formula  space group  case  theory  result
tetragonal CsNd₃O₆  P4₁, no. 76  (110) surface  ML-RPBE  adsorption energy of O by RPBE 1.51 eV
orthorhombic Au₂SnO₃  P2₁2₁2₁, no. 19  (102) surface  ML-RPBE  adsorption energy of O by RPBE 2.57 eV
orthorhombic ErNiPd  Pnma, no. 62  (101) surface  ML-RPBE  adsorption energy of N by RPBE -0.58 eV
monoclinic Rb₂MgAu₂  C2/c, no. 15  (001) surface  ML-r2SCAN  adsorption energy of N by r2SCAN 0.93 eV
orthorhombic FeCrY  Fmmm, no. 69  (131) surface  ML-r2SCAN  adsorption energy of COOH by r2SCAN -2.92 eV
rhombohedral SrMn(BO₃)₂  R3̄, no. 148  (101̄4) surface  ML-RPBE  adsorption energy of C by RPBE 3.65 eV
hexagonal Zr₄InGeC₂  P6̄m2, no. 187  (202̄1) surface  an ML model of the study of adsorption in HSE06 (starting from r2SCAN's structures)  adsorption energy of H by HSE06 -0.95 eV
trigonal Sr₈Nb₇O₂₄  P3m1, no. 156  (0001) surface  ML-r2SCAN  adsorption energy of O by r2SCAN 2.18 eV
cubic CuPt₂Se₄  Fd3̄m, no. 227  (111) surface  ML-BEEF-vdW, on RPBE's structures  adsorption energy of N by BEEF-vdW 1.70 eV
Ni4Bi2RhO16  P-4  (102) surface  ML-r2SCAN  adsorption energy of CH3 by r2SCAN -0.81 eV
tetragonal NdNiRhAs₂  P4/nmm, no. 129  (100) surface  an ML model of the study of adsorption in HSE06+D4 (starting from r2SCAN's structures)  adsorption energy of H by HSE06+D4 -0.74 eV
rhombohedral CaNi₁₂Cu₂₁Ga₂  R3̄, no. 148  (0001) surface  ML-RPBE  adsorption energy of H by RPBE -0.45 eV